Rough figures, taken from calculations and perturbed at random

Compound & System & Method & Pair binding energy (N_O(+1) + N_O(+2) → N_O–N_O(+3)) [eV] \\
\hline
polar orthorhombic HfO2 & complex of substitutional N on the O site and a single N atom replacing O at nearest-neighbour separation & approximate HSE06 & 3.26 \\